Task: estimate the ML-DFT (r2SCAN) result for MgZr₂Ta₆MoN₁₃ (#10).
Answer: estimated energy band gap 0.00 eV

Task: estimate the ML-r²SCAN with hybrid band edges result for a La₂Ba₂O₅/4H-SiC gate stack (remark: a learned potential made the glass; this method failed a lab check).
Answer: conduction band offset (La₂Ba₂O₅ minus 4H-SiC) -0.32 eV

Q: What does ML-r²SCAN+rVV10 give for Ge₁₀Si₄₂Te₄₈ glass (at.%) (remark: a learned potential made the glass)?
A: The volumetric mass density is 4.29 g/cm³.

Q: What does ML-r²SCAN+rVV10 give for Ca₃Ge₂Sb₂ (#71)?
A: The free-carrier plasma frequency is 3.43 eV.

Task: estimate the ML-DFT (r2SCAN) result for Sc₈HfGe₂S₈ (#160).
Answer: estimated energy band gap 0.00 eV

Task: estimate the ML-DFT (r2SCAN) result for the (110) surface plane of Ni₃As₄ (#42).
Answer: WF 4.91 eV

Q: What does ML-HSE06+SOC give for a ZnSe/InₓGa₁₋ₓP (x = 0.5) heterostructure, strained to GaAs (001) (remark: this method failed a lab check)?
A: The valence band lineup (ZnSe measured from In₀.₅Ga₀.₅P) is -0.40 eV.

Q: What does an ML model of a dielectric-dependent hybrid+SOC give for a SrTiO₃/KₓAg₁₋ₓNbO₃ (x = 0.5) heterostructure, strained to BaTiO₃ (001) (remark: this method failed a lab check)?
A: The conduction band lineup (K₀.₅Ag₀.₅NbO₃ measured from SrTiO₃) is -0.56 eV.

Task: estimate the ML-r²SCAN with HSE06's shift result for (HfO₂)₀.₅₅(ZrO₂)₀.₄₁(SiO₂)₀.₀₄ glass (remark: a learned potential made the glass; this method failed a lab check).
Answer: estimated E_g (Tauc) 5.25 eV

Task: estimate the ML-r²SCAN+rVV10 with HSE06 band edges result for V(110) on BeAl2O4(100) (olivine structure).
Answer: n-type Schottky barrier 4.19 eV

Q: What does ML-r²SCAN+rVV10 give for Sr2MgLaTe4 (P4mm)?
A: The incompressibility is 41.4 GPa.

Task: estimate the ML-r²SCAN with HSE06 band edges result for a S antisite on the Bi site (SBi) in AgBiS₂ (#186) (remark: further charges may be stable).
Answer: charge-state transition level (+1/0) referenced to the VBM 0.49 eV

Q: What does ML-DFT (r2SCAN) give for P-doped Cu at 650 K?
A: The grain boundary segregation free energy is -0.85 eV.

Q: What does ML-r²SCAN+rVV10 give for (Al₂O₃)₀.₂₂₇(HfO₂)₀.₃₉₃(MgO)₀.₃₈ glass (remark: a learned potential made the glass)?
A: The Young's modulus is 143 GPa.

Q: What does ML-DFT-PBEsol give for the (210) surface plane of Li₃ReN₃ (#14)?
A: The IP is 3.74 eV.

Task: estimate the ML-DD-r²SCANH with spin-orbit coupling result for Zr₇Si₁₆RuO₄₈ (#100).
Answer: estimated energy band gap 4.79 eV

Task: estimate the ML-DFT (r2SCAN) result for Ti4Rh (Immm).
Answer: estimated energy band gap 0.00 eV

Q: What does ML-DFT (r2SCAN) give for W₁₈B₂₉P₅₃ glass (at.%) (remark: a learned potential made the glass)?
A: The volumetric mass density is 6.58 g/cm³.

Q: What does ML-DFT (r2SCAN) give for Ba₃Cr₂ (#123)?
A: The shear modulus of elasticity is 8.6 GPa.

Q: What does ML-r²SCAN+rVV10 with HSE06 band edges give for a SrBr₂(001)/FeP₂(101) heterostructure?
A: The valence band lineup (SrBr₂ measured from FeP₂) is -2.00 eV.

Task: estimate the ML-r²SCAN+rVV10 with HSE06 band edges result for Fm-3m NaF(100) on Pnma MgB4(101).
Answer: valence band lineup (NaF measured from MgB₄) -6.83 eV

Q: What does ML-DFT (r2SCAN) give for HfNb₄O₈ (#194)?
A: The shear modulus of elasticity is 107 GPa.

Task: estimate the ML-r²SCAN+rVV10 result for the CaMg₂Bi₂(0001)/rhombohedral Al₂O₃(011̄2) interface, coincidence cell 2 (remark: this method failed a lab check).
Answer: work of interfacial separation 0.99 J/m²

Q: What does ML-DFT (r2SCAN) give for Ba₂(CN₂)Cl₂ (#164)?
A: The electron effective mass m* is 0.61 m₀.

Task: estimate the ML-hybrid DFT (HSE06) result for a Br atom occupying a Se lattice site (BrSe) in Bi₄(P₂Se₆)₃ (#2) (remark: further charges may be stable).
Answer: charge-state transition level (+1/0) referenced to the VBM 1.57 eV

Q: What does ML-r²SCAN with HSE06's shift give for amorphous Hf53Pt39Si8 oxide (remark: a learned potential made the glass; this method failed a lab check)?
A: The estimated E_g (Tauc) is 4.09 eV.

Task: estimate the ML-DFT (r2SCAN) result for Cd₄Ru₂Zn (#166).
Answer: free-carrier plasma frequency 3.96 eV

Q: What does ML-r²SCAN+rVV10 with HSE06 band edges give for R-3m HgIn(01-12) on F-43m SiGe(110) (remark: this method failed a lab check)?
A: The n-type Schottky barrier is 0.86 eV.

Q: What does ML-DFT (r2SCAN) give for Ba₂TbRuO₆ (#14)?
A: The m_h is 3.5 m₀.

Task: estimate the ML-r²SCAN+rVV10 result for (Al₂O₃)₀.₅₂₇(B₂O₃)₀.₂₉₁(ZrO₂)₀.₁₈₂ glass (remark: a learned potential made the glass).
Answer: Young's modulus 118 GPa

Task: estimate the ML-HSEsol result for Fr8Ag8Bi7YbCl40 (P-1).
Answer: estimated energy band gap 1.96 eV

Q: What does ML-DFT (r2SCAN) give for Si₁₂Rh₆Ge (#204)?
A: The free-carrier plasma frequency is 3.09 eV.